Machine-learned estimates follow: all values approximate what the named method would give, and none is a calculation or measurement. Some random noise has been added.

The ML-estimated HSE06 value of the association energy (energy released on pairing, with all species neutral) for a single Cl atom replacing As in the first coordination shell of a single Mo atom replacing Ga in In0.5Ga0.5As, with In and Ga in alternate (001) planes (the real alloy is mostly random) is -0.15 eV.
The ML-estimated HSE06 prediction for the pair stabilization energy (energy saved by combining two neutral defects into a neutral complex) of zinc-blende ZnS with Si on the S sublattice sitting right next to one Se atom in place of a host S atom is 0.5 eV.
In ML-estimated HSE06, the defect binding energy (pair and separate parts all uncharged, positive means bound) associated with substitutional P on the Sb site and B at an interstitial site in adjacent positions in the GaSb (F-43m) lattice is 1.3 eV.
ML-estimated HSE06 predicts the defect-pair binding energy (all species neutral, positive for attraction) for the Zr-on-C substitution as a nearest neighbour of In substituting for C in C (Fd-3m) to be 0.6 eV.
We consider the nearest-neighbour configuration of one Au atom in place of a host B atom and Ti substituting for B in BN (F-43m), for which the ML-estimated HSE06 pair dissociation energy (energy needed to split the neutral pair into isolated neutral defects) is about 4.05 eV.
The neutral-pair binding energy (positive when the pair is more stable than its separate neutral parts) for H occupying one O site directly beside interstitial Hf in quartz-type GeO2, according to ML-estimated HSE06, is 1.3 eV.
The binding energy (cost of moving the two defects far apart, all species neutral) obtained with ML-estimated HSE06 for C on the O sublattice as a nearest neighbour of a single Cu interstitial in hafnon, HfSiO4 is 4.80 eV.
Using ML-estimated HSE06, we find that the binding energy (drop in energy from two distant neutral defects to one neutral pair) for P on the O sublattice immediately neighbouring substitutional vanadium on the Hf site in polar orthorhombic HfO2 is 4.8 eV.
With the ML-estimated HSE06 functional, the binding energy (separated minus paired, all defects neutral) for the W interstitial and Na at a site normally held by In in adjacent positions in the bixbyite In2O3 lattice works out to about 5.9 eV.
Entry for rock-salt MgO with one Se atom in place of a host O atom sitting right next to the Ti_Mg substitutional defect: ML-estimated HSE06 neutral-state binding energy = 0.1 eV.
This section concerns the Ga vacancy and interstitial Hf side by side in GaAs (F-43m), whose complex binding energy (sum of the two neutral formation energies minus that of the neutral pair) in ML-estimated HSE06 is about 4.12 eV.
Within the ML-estimated HSE06 approximation, the defect binding energy (pair and separate parts all uncharged, positive means bound) for H on the Mo sublattice and a single Zn adatom in adjacent positions in the monolayer MoTe2 lattice takes the value about 2.6 eV.
In ML-estimated HSE06, the binding energy associated with zinc-blende GaAs with Ta at an interstitial site sitting right next to one Mn atom in an interstitial position (remark: all defects neutral) is about 2.06 eV.
When an extra Ru atom between lattice sites paired with the F-on-As substitution at nearest-neighbour distance in zinc-blende AlAs is treated with ML-estimated HSE06, the binding energy (separated minus paired, all defects neutral) is about 1.9 eV.
For a single Ce vacancy adjacent to the Nb_Ce substitutional defect in fluorite CeO2, we find the ML-estimated HSE06 neutral-pair binding energy to be 2.5 eV.
